formula & symmetry & method & absorption of a small sphere in water (700 to 1350 nm) [μm²/μm³] \\
\hline
Ti₁₀Sn₂C₉ & P3̄m1 & ML-r2SCAN & 5.24 \\
Ir3Zn4 & R-3m & ML-r2SCAN & 4.79 \\